Machine-learning estimates, not calculations

| formula | method | remark | work of separation [J/m²] |
|---|---|---|---|
| Pm-3m SrTl(100) on P63mc CuI(10-10) | estimated r²SCAN+rVV10 | this method failed a lab check: work of separation | 1.16 |
| titanium nitride (100) [Fm-3m]/strontium pyroborate (001) [P2<sub>1</sub>/c] junction | estimated r²SCAN+rVV10 | this method failed a lab check: work of separation | 0.81 |
| AuSn(10-10) [P6<sub>3</sub>/mmc]/PaIr<sub>3</sub>(100) [Pm-3m] junction | estimated r²SCAN+rVV10 | - | 2.9 |
| copper diselenide (010) [Pnnm]/lithium fluoride (100) [Fm-3m] junction | estimated r²SCAN+rVV10 | this method failed a lab check: work of separation | 0.21 |